Rough figures, taken from calculations and perturbed at random

α-Al2O3, Y_Al substitutional defect and Y on the Al sublattice side by side by approximate HSE06 => pair binding energy at total charge 0 -0.2 eV